Task: estimate the ML-r²SCAN result for GaSb(001) with an AuGa2 overlayer.
Answer: γ_int 0.6 J m⁻²

Task: estimate the ML-r²SCAN result for diamond(001) with a Ti2Ga overlayer.
Answer: γ_int 3.0 J m⁻²

Q: What does ML-r²SCAN give for CdSe(10-10) with a ZrPt3 overlayer?
A: The γ_int is 1.1 J m⁻².

Q: What does ML-r²SCAN give for InGaP2(001) with a TaSi2 overlayer?
A: The γ_int is 1.3 J m⁻².

Task: estimate the ML-r²SCAN result for diamond(111) with an AuGa overlayer.
Answer: γ_int 3.5 J m⁻²

Q: What does ML-r²SCAN give for YB12 on Si(111)?
A: The γ_int is 1.4 J m⁻².

Q: What does ML-r²SCAN give for Ge(001) with a Gd3Si5 overlayer?
A: The γ_int is 0.1 J m⁻².

Q: What does ML-r²SCAN give for AlP(001) with a SrGe overlayer?
A: The γ_int is 0.1 J m⁻².